crystal & functional & remark & static k value \\
\hline
glassy Ta$_{0.67}$Ir$_{0.2}$H$_{0.07}$C$_{0.06}$ (mass density 2.537 g cm⁻³) & ML-r²SCAN & a learned potential made the glass & 18.0 \\
glassy Te$_{0.54}$In$_{0.28}$Ge$_{0.18}$ & ML-r²SCAN & a learned potential made the glass & 24.2 \\
glassy Te$_{0.4}$Pb$_{0.35}$Sb$_{0.22}$Se$_{0.03}$ & ML-r²SCAN & a learned potential made the glass & 39.4 \\
glassy indium zinc tin oxide (Zn/(In+Zn+Sn) = 0.41, Sn/(In+Zn+Sn) = 0.14) & ML-r²SCAN & a learned potential made the glass & 15.1 \\
a-Al$_{2}$O$_{3}$-Ta$_{2}$O$_{5}$-TiO$_{2}$ (molar ratio 46.8:33.3:19.8) & ML-r²SCAN & a learned potential made the glass & 13.3 \\
glassy aluminum silicon oxynitride (Al$_{0.52}$Si$_{0.48}$O$_{1.099}$N$_{0.427}$) & ML-r²SCAN & a learned potential made the glass & 7.48 \\
amorphous Si96Fe4 oxide & ML-r²SCAN & a learned potential made the glass & 3.85 \\
amorphous Zr78Ba22 oxide & ML-r²SCAN & a learned potential made the glass & 20.4 \\
amorphous In15Se80Te5 & ML-r²SCAN & a learned potential made the glass & 14.9 \\
amorphous Ge46S28Te26 & ML-r²SCAN & a learned potential made the glass & 22.8 \\
glassy Si$_{0.63}$Ge$_{0.26}$W$_{0.11}$O$_{2.11}$ & ML-r²SCAN & a learned potential made the glass & 4.67 \\
glassy Ta$_{0.58}$Y$_{0.35}$Ti$_{0.07}$O$_{2.11}$ & ML-r²SCAN & a learned potential made the glass & 19.5 \\
glassy Te$_{0.5}$Se$_{0.27}$Ge$_{0.23}$ & ML-r²SCAN & a learned potential made the glass & 17.7 \\
glassy Zr$_{0.54}$Ti$_{0.28}$Si$_{0.11}$P$_{0.07}$O$_{2.03}$ & ML-r²SCAN & a learned potential made the glass & 19.2 \\
glassy Zr$_{0.59}$Te$_{0.32}$Ga$_{0.09}$O$_{1.96}$ & ML-r²SCAN & a learned potential made the glass & 19.1 \\
amorphous Ge12Sb17Se46Te25 & ML-r²SCAN & a learned potential made the glass & 19.8 \\
glassy Si$_{0.84}$Ti$_{0.12}$Ba$_{0.04}$O$_x$ & ML-r²SCAN & a learned potential made the glass & 4.97 \\
glassy Y$_{0.87}$Ti$_{0.13}$O$_x$ & ML-r²SCAN & a learned potential made the glass & 19.4 \\
glassy Sn$_{0.74}$Al$_{0.16}$Mg$_{0.1}$O$_{1.82}$ & ML-r²SCAN & a learned potential made the glass & 13.6 \\
glassy InAlGaO$_x$ (In:Al:Ga = 69:19:12) & ML-r²SCAN & a learned potential made the glass & 14.3 \\
amorphous Y54Ta46 oxide & ML-r²SCAN & a learned potential made the glass & 19.4 \\
glassy Si$_{0.54}$Te$_{0.26}$Se$_{0.2}$ & ML-r²SCAN & a learned potential made the glass & 10.3 \\
amorphous Si50Y23Al21Zr6 oxynitride with 18% N & ML-r²SCAN & a learned potential made the glass & 9.9 \\
glassy Ti$_{0.77}$La$_{0.17}$Ta$_{0.06}$O$_x$ & ML-r²SCAN & a learned potential made the glass & 29.7 \\